Surrogate-model predictions for possibly hypothetical materials (not first-principles results).

crystal; theory; remark; density ρ [g/cc]
amorphous Zr0.55W0.27Nb0.12Hf0.06O2.33; ML-r2SCAN+rVV10; a learned potential made the glass; 5.8